{"formula": "MoTi deposited on a-ZrO2, with 7 interfacial O atoms per nm²", "xc": "ML-r2SCAN", "remark": "a learned potential made the glass; this method failed a lab check", "effective work function (EWF) [eV]": 3.84}
{"formula": "amorphous Hf75Zr21Fe4 oxide", "xc": "ML-r²SCAN+rVV10", "remark": "a learned potential made the glass", "formation energy per atom [eV atom⁻¹]": -3.67}
{"formula": "InAs/Hg0.3125Mg0.6875Se on GaSb(110)", "xc": "ML-HSE06 + SOC", "remark": "this method failed a lab check", "valence band lineup (InAs measured from Hg0.3125Mg0.6875Se) [eV]": 1.03}
{"formula": "tetragonal Hf3Na28P25Se7", "sg": "P4, No. 75", "xc": "ML-r2SCAN", "remark": "without LO-TO splitting", "highest-frequency Γ mode without LO–TO splitting [cm^-1]": 500}
{"formula": "cubic AlGa7P8", "sg": "F-43m, No. 216", "case": "chromium-for-gallium substitution (Cr_Ga)", "xc": "ML-r²SCAN with HSE06 band edges", "remark": "further charges may be stable", "(+1/0) charge transition level above the VBM [eV]": 0.50}
{"formula": "cubic ZnS(210) slab", "sg": "F-43m, No. 216", "xc": "ML-r2SCAN", "valence band maximum below the vacuum level [eV]": 6.02}
{"formula": "InCr2S4", "sg": "Fd-3m", "xc": "ML-HSE06", "predicted energy band gap [eV]": 0.00}
{"formula": "orthorhombic Al2Gd(011) slab", "sg": "Imma, No. 74", "xc": "ML-RPBE", "DFT (RPBE) adsorption energy for O* [eV]": -2.11}